Surrogate-model predictions

4H-SiC, B$_{\mathrm{Si}}$–Mg$_{\mathrm{Si}}$ center
functional: ML-estimated HSE06
remark: shallow levels aren't counted
(2−/3−) charge transition level above the VBM: 1.99 eV

monoclinic HfO$_2$, Sn$_{\mathrm{Hf}}$–Cr$_{\mathrm{i}}$ center
functional: estimated HSE06
remark: shallow levels aren't counted
(0/−) charge transition level above the VBM: 4.39 eV